Estimates, from a fitted model

Columns: ML-estimated band gap energy [eV]; ML-estimated electronic dielectric constant; ML-estimated average atomic volume [Å³]
GeH₂S is 3.49, 4.50, 16.7
K₂PtSe₂ is 1.56, 5.5, 27
SiTeRu is 0.89, 17.2, 18.3
Hf₁.₂Ge₀.₈O₄ is 5.56, 4.22, 10.6
AsClCu₆S₅ is 1.55, 7.5, 17.6
I0.3Br0.7 is 1.86, 5.4, 37
MoO₀.₈S₁.₂ is 1.86, 10.3, 15.7
Ba4As2S is 1.14, 7.8, 35
Ca₀.₉₉Mg₀.₀₁Se₃ is 1.48, 7.4, 25
Al₀.₈₆Mn₀.₁₄N is 4.91, 4.32, 10.9
Ag₀.₉Li₀.₁In₅Te₈ is 0.70, 9.0, 34
V₂Sr₀.₂Pb₃.₈Se₆O₂₁ is 3.18, 4.45, 14.8
LaRbS₄Sn is 2.81, 4.84, 29
As4Ir is 0.44, 18.7, 18.7
CdTi0.8Cr0.2Se3 is 0.83, 10.1, 24
Cs₃HfN₃Sr is 1.63, 4.90, 26